{"formula": "Al1 Hg1 Rb1 Se3", "sg": "P2₁/c, no. 14", "case": "(001) face", "xc": "ML-r²SCAN", "surface formation energy [J/m²]": 0.16}
{"formula": "Al1 Cu1 Y2", "sg": "P4/mmm, no. 123", "case": "(001) face", "xc": "ML-r²SCAN+rVV10", "electron work function [eV]": 3.98}